Approximate values from a learned model for possibly hypothetical materials (not simulated directly):

With ML-r2SCAN, we obtain for orthorhombic Cs₄Rb₂ScGaO₆ [Pnma, orthorhombic] a static dielectric constant of 11.3.
With ML-r2SCAN+rVV10 and PBEsol+U, we obtain for orthorhombic SrTeSe₂ [Cmc2₁, orthorhombic] a static dielectric constant of 25.5.
With ML-r2SCAN, we obtain for cubic La₁₂MnO₂₀ [I23, cubic] a static dielectric constant of 23.9.
With ML-r2SCAN, with HSE06's ε∞, we obtain for Pb2MgUO6 [P21/c] a static dielectric constant of 39.7.
Calculations on ScCrTeO6 [C2/m] with ML-r2SCAN+U and HSE06 yield a static dielectric constant of 13.3.
With ML-r2SCAN, we obtain for Ho2MgZn2Se2S4 [P-1] a static dielectric constant of 13.8.
Calculations on orthorhombic DyWB₄ [Pbam, orthorhombic] with ML-r2SCAN yield a static dielectric constant of 34.8.
Calculations on trigonal Y₂CF₂ [P3̄m1, trigonal] with ML-r2SCAN and r2SCAN+rVV10 yield a static dielectric constant of 26.0.
With ML-r2SCAN, we obtain for Mg2Zn3SeS4 [I-4m2] a static dielectric constant of 7.6.
Calculations on CaNdNiTaO6 [P21] with ML-r2SCAN+U, with HSE06's ε∞ yield a static dielectric constant of 18.7.
Calculations on Li₄Be₃(PO₄)₃Br sodalite with ML-r2SCAN yield a static dielectric constant of 5.22.
Calculations on monoclinic NiIn₄Al₇Nb₃O₂₄ [Cm, monoclinic] with ML-r2SCAN yield a static dielectric constant of 21.1.
Calculations on tetragonal K₂CdF₄ [I4/mmm, tetragonal] with ML-r2SCAN yield a static dielectric constant of 9.7.
With ML-r2SCAN and r2SCAN+rVV10, we obtain for rhombohedral BiSbAsPSe₆ [R3m, rhombohedral] a static dielectric constant of 71.
With ML-r2SCAN and r2SCAN+rVV10, we obtain for tetragonal Ga₂SeS₂ [I4₁md, tetragonal] a static dielectric constant of 7.6.
With ML-r2SCAN and r2SCAN+rVV10, we obtain for orthorhombic BaScLiS₃ [Pmn2₁, orthorhombic] a static dielectric constant of 15.1.
With ML-r2SCAN and r2SCAN+rVV10, we obtain for rhombohedral Mg₃O₂S [R3̄m, rhombohedral] a static dielectric constant of 12.1.
Calculations on orthorhombic ScInO₃ [Ama2, orthorhombic] with ML-r2SCAN and r2SCAN+rVV10 yield a static dielectric constant of 14.3.
With ML-r2SCANh, we obtain for orthorhombic K₂AgAlSb₂ [Ibam, orthorhombic] a static dielectric constant of 12.4.
With ML-r2SCAN, we obtain for monoclinic calcium dialuminate [C2/m, monoclinic] a static dielectric constant of 8.5.
Calculations on triclinic barium hexafluoroantimonate [P1̄, triclinic] with ML-r2SCAN and r2SCAN+rVV10 yield a static dielectric constant of 5.73.
With ML-r2SCAN, we obtain for triclinic CsGaTeO₂(PO₄)₂ [P1̄, triclinic] a static dielectric constant of 7.9.
With ML-HSEsol, we obtain for orthorhombic MnAuSeI [Pmc2₁, orthorhombic] a static dielectric constant of 8.2.
Calculations on monoclinic Ba₂CaPbSe₄ [P2/m, monoclinic] with ML-r2SCAN and r2SCAN+rVV10 yield a static dielectric constant of 24.6.
With ML-r2SCAN+U+rVV10 and PBEsol+U, we obtain for monoclinic CsTiBr₃ [C2/c, monoclinic] a static dielectric constant of 6.8.
With ML-r2SCAN, we obtain for cubic arsenic telluride [Ia3̄, cubic] a static dielectric constant of 44.3.
Calculations on monoclinic C₁₂H₁₂Br₄N₂O₄ [C2/c, monoclinic] with ML-PBEsol+U yield a static dielectric constant of 4.59.
With ML-r2SCAN+U and HSE06, we obtain for monoclinic CdCo₂V₂O₈ [C2/m, monoclinic] a static dielectric constant of 10.8.
With ML-r2SCAN and r2SCAN+rVV10, we obtain for Ba2Bi2TeP2Se11 [Cmm2] a static dielectric constant of 19.5.
Calculations on monoclinic ThPb₂O₆ [C2/c, monoclinic] with ML-HSE06 yield a static dielectric constant of 21.2.
Calculations on tetragonal RbLiSe [P4/nmm, tetragonal] with ML-r2SCAN yield a static dielectric constant of 7.9.
Calculations on Na3Sb3O6(AsO4)2 [P21/c] with ML-r2SCAN+U yield a static dielectric constant of 10.0.